All values below are estimates from a machine-learned model of what the named method would give, not calculations or measurements. Some random noise has been added.

The segregation energy per dopant atom that ML-r2SCAN assigns to an extra Pd atom between lattice sites at an interface site in the MoSi2/Ge(001) stack (remark: an idealized interface) is -1.6 eV.
Using ML-HSE06, we find that the neutral complex binding energy for Zr at an interstitial site adjacent to one Ca atom in place of a host Ge atom in SiGe, ordered as zinc blende (the real alloy is random) is about 2.8 eV.
With the ML-HSE06 functional, the pair binding energy for the Hf_i defect directly beside an extra Nb atom between lattice sites in silicon (remark: all defects neutral) works out to about 1.3 eV.
Method: ML-r2SCAN; property: dopant segregation energy (best interface site relative to the semiconductor interior, negative if the interface is preferred); structure: the H_i defect where Er (hcp) meets SiGe(001) (remark: an idealized interface); value: -2.1 eV.
Checked the ML-HSE06 interstitial trapping energy for a monovacancy with one Sn substituted in its first shell in Si after capturing an extra Cu atom between lattice sites (remark: all defects neutral) and got 3.2 eV.
